Machine-learning estimates.

Within ML-r²SCAN+rVV10 with HSE06 band edges, Pb(111) on BiOCl(001) (matlockite structure) is found to have a Schottky barrier height for electrons of -0.1 eV.

Within ML-r²SCAN+rVV10 with HSE06 band edges, the Sb(0001)–CaTiO3(100) interface is found to have a Schottky barrier height for electrons of 0.7 eV.

Within ML-r²SCAN+rVV10 with HSE06 band edges, the Zn(0001)–CeO2(110) interface is found to have a Schottky barrier height for electrons of 0.9 eV.

the Bi(0001)–InTaO4(010) interface was studied in ML-r²SCAN+rVV10 with HSE06 band edges, where its Schottky barrier height for electrons equals 2.1 eV.